Surrogate-model predictions (not simulated directly):

| compound | space group | functional | remark | result |
|---|---|---|---|---|
| PaCuSi | F-43m, cubic | ML-r²SCAN | - | estimated E_gap 0.00 eV |
| YBiO3 | C2/c, monoclinic | ML-r²SCAN | - | static relative permittivity 22.7 |
| Sb2Te3(0001)/CaGeN2(100) | - | ML-r2SCAN+rVV10 with HSE06 band edges | - | VBO (Sb2Te3 − CaGeN2) 1.43 eV |
| F-43m BAs(110) on Fm-3m CaSe(100) | - | ML-r2SCAN+rVV10 | this method failed a lab check | work of interfacial separation 0.32 J m-2 |